Throughout this document, values are a machine-learned model's estimates of what the named functional would produce, not calculations or measurements. Some random noise has been added.

The binding energy (neutral defects, energy released on pairing) that ML-HSE assigns to the complex formed by Zr at an interstitial site and In incorporated on the La sublattice in rhombohedral lanthanum aluminate (R-3c) is 5.3 eV.
Evaluating the binding energy for neutral defects (energy cost of separating the pair) for the Ru-vacancy pair (Ru_Ge–v_O) in α-quartz GeO2 (P3121) with ML-HSE gives 2.9 eV.
The binding energy of the complex (neutral defects, positive if bound) for tantalum replacing scandium paired with hydrogen in an interstitial position in C-type scandia, according to ML-HSE, is 1.1 eV.
We report the ML-HSE neutral-state binding energy for a complex of the Cu-on-Mo substitution and an added F atom on top of the layer at nearest-neighbour separation in MoS2 monolayer as 1.21 eV.
ML-HSE predicts the E_bind for neutral pair from neutral constituents (> 0 is attractive) for a vacancy of As next to interstitial vanadium in zinc-blende AlAs (F-43m) to be 2.63 eV.
For a system consisting of H on Te's site next to interstitial Mn in zinc-blende CdTe (F-43m), the ML-HSE binding energy Eb (neutral pair from neutral constituents, > 0 is attractive) is 1.7 eV.
Applied to a Ti interstitial next to a Br dopant on an O site (Ti_{i}–Br_{O}) in rutile TiO2 (P4_2/mnm), ML-HSE gives the complex binding energy (neutral defects, positive means attraction) as -1.30 eV.
The ML-HSE result for the binding energy (positive if they attract) (between neutral defects) of Br on O's site next to Cl on O's site in rutile SnO2 (P42/mnm) is about 0.0 eV.
ML-HSE | phosphorus at the aluminum position adjacent to phosphorus at the aluminum position in wurtzite AlN (P6_3mc, no. 186) | E_bind (neutral pair from neutral constituents, positive means attraction) | 0.4 eV
This section concerns an adsorbed B atom and an added F atom on top of the layer side by side in MoSe2 monolayer, whose complex binding energy (sum of the two neutral formation energies minus that of the neutral pair) in ML-HSE is about 3.3 eV.
ML-HSE predicts the binding energy (positive if they attract) (between neutral defects) for a Ru–Te defect pair (Ru_B–Te_As) in zinc-blende boron arsenide to be 0.8 eV.
If you need the E_bind (isolated defects minus complex) for neutral pair from neutral constituents for the complex formed by a Nb-on-Ca substitution and a Br-on-F substitution in fluorite calcium fluoride, ML-HSE gives -0.1 eV.
With the ML-HSE functional, the neutral-pair binding energy (positive when the pair is more stable than its separate neutral parts) for the nearest-neighbour pair of one C atom adsorbed on the sheet and substitutional Mg on the Mo site in MoSe2 monolayer works out to 1.1 eV.
The predicted E_bind (positive if bound) for neutral pair from neutral constituents for a Ca-on-N substitution next to an O vacancy in sinoite (disilicon dinitride oxide), using ML-HSE, is 2.8 eV.
